Estimates, from a fitted model

# ML-estimated total thermal conductivity [W m⁻¹ K⁻¹]; ML-estimated volume per atom [Å³]; ML-estimated heat of formation [eV/atom]; ML-estimated melting temperature [K]
CaH₄S₀.₉₄Se₀.₀₆O₆: 1.2 10.26 -1.73 710
Sc₀.₈₅Yb₀.₁₅BO₃: 9 10.51 -3.36 2000
P₄Si₃V: 11 17.17 -0.38 1400
Ho₁.₉₉Ni₀.₀₁O₃: 8 14.80 -3.91 2700
CsIn₃Na₄S₇: 1.2 26.0 -1.14 1100
CeCuSbTe: 1.5 25.4 -0.99 1600
Cl₈Cs₂Hg₂Pd: 0.45 29.7 -1.28 630
TiOs₀.₁₃₃Fe₀.₅₃₂Co₀.₅Sb: 8 16.73 -0.55 1500